# ML estimates for known or invented materials

- intermetallic Ti2V2Mo (C2/m, #12): ML-DFT-r2SCAN imaginary part of the interband dielectric function at 1.5 eV 27.8
- CrB-type RuTh: ML-DFT-r2SCAN imaginary part of the interband dielectric function at 1.5 eV 36.4
- intermetallic CuAgZn4 (Cmmm, #65): ML-DFT-r2SCAN imaginary part of the interband dielectric function at 1.5 eV 11.0
- BaCo6Ge2 (P4/mmm): ML-DFT-r2SCAN imaginary part of the interband dielectric function at 1.5 eV 25.5